# Surrogate-model predictions for real and hypothetical materials (not first-principles results)

Crystal  Symmetry  Method  ε(0)
YPaZr2O8  I-4  ML-r²SCAN  36.2